Machine-learning estimates, not calculations

| Formula | Theory | Remark | Work of separation [J/m2] |
|---|---|---|---|
| cubic ZrN (100) on hexagonal Mg (0001) | estimated r²SCAN+rVV10 | - | 1.3 |
| I4/mmm VNi3(112) on Cmcm Ca3VN3(001) | estimated r²SCAN+rVV10 | this method failed a lab check: work of separation | 2.9 |